1L-WS<sub>2</sub>–Sn<sub>0.9</sub>Al<sub>0.1</sub>O<sub>1.95</sub> interface by ML-r2SCAN with hybrid band edges (remark: a learned potential made the glass; this method failed a lab check) -> electron barrier -1.68 eV